Approximate values from a learned model for materials that may not exist (not simulated directly):

When the rhombohedral zinc metatitanate (0001)/trigonal silica(10$\bar{1}$0) interface is calculated with ML-r²SCAN+rVV10 (remark: this method failed a lab check), the work of separation per unit area is 2.44 J m⁻².
When the (100) surface plane of Hf$_2$Cu$_2$Ge (Cmmm, orthorhombic) is calculated with ML-r²SCAN, the Cl adsorption energy (r2SCAN) is -2.73 eV.
We ran ML-r²SCAN on KYb$_3$F$_{10}$ (Fm$\bar{3}$m, cubic) (temp. 300 K) and found that its lattice thermal conductivity κ$_{pure}$ of isotopically pure material is 2.68 W m-1 K-1.
We ran ML-r²SCAN with HSE06 band edges on NiAl on ZnO(10-10) (remark: this method failed a lab check) and found that its n-SBH is -0.21 eV.
When cubic carbon(110) on orthorhombic barium metaniobate (010) is calculated with ML-r²SCAN+rVV10 with HSE06 band edges, the valence band step from BaNb$_2$O$_6$ to C is 2.09 eV.
When NaSbTe$_3$ (R3m, rhombohedral) is calculated with ML-r²SCAN and r²SCAN+rVV10, the static dielectric constant ε$_0$ is 52.1.
We ran ML-r²SCAN on (HfO$_2$)$_{0.41}$(GeO$_2$)$_{0.27}$(ZnO)$_{0.2}$(BaO)$_{0.12}$ glass (remark: a learned potential made the glass) and found that its total dielectric constant (electronic + ionic) is 13.9.
We ran ML-r²SCAN on Ni$_3$Nb on an a-ZrO$_2$ substrate (remark: a learned potential made the glass) and found that its W$_{sep}$ (unrelaxed) is 2.43 J m⁻².
We ran ML-r²SCAN+rVV10 on (Ga$_2$O$_3$)$_{0.379}$(ZnO)$_{0.414}$(HfO$_2$)$_{0.207}$ glass (remark: a learned potential made the glass) and found that its mass per unit volume is 6.09 g/cm^3.
We ran ML-r²SCAN with HSE06's shift on amorphous Al61Ti22Hf17 oxide (remark: a learned potential made the glass; this method failed a lab check) and found that its predicted Tauc gap is 4.37 eV.
When TiAl(101) on MoO2(100) (tugarinovite structure) is calculated with ML-r²SCAN+rVV10 (remark: this method failed a lab check), the interface separation energy is 2.78 J m⁻².
When Ti$_2$O(PO$_4$)$_2$ (Cmce, orthorhombic) is calculated with ML-r²SCAN, the hole effective mass is 3.21 mₑ.
When a neutral lead-site vacancy in Pb$_2$GaO$_3$F (P4/nmm, tetragonal) (under lead-rich conditions) is calculated with ML-r²SCAN+U, the defect formation enthalpy ΔH$_f$ is 4.64 eV.
When NaBa5Hf5TaO18 (Pmmm) is calculated with ML-r²SCAN, the static dielectric constant ε$_0$ is 54.5.
We ran ML-r²SCAN+rVV10 on (SiO$_2$)$_{0.84}$(HfO$_2$)$_{0.16}$ glass (remark: a learned potential made the glass) and found that its mass per unit volume is 3.13 g/cm^3.
We ran ML-r²SCAN on ordered Cs$_{0.5}$K$_{0.5}$ReF$_8$ (R$\bar{3}$c, rhombohedral) (remark: without LO-TO splitting) and found that its highest-frequency Γ mode without LO–TO splitting is 731 cm-1.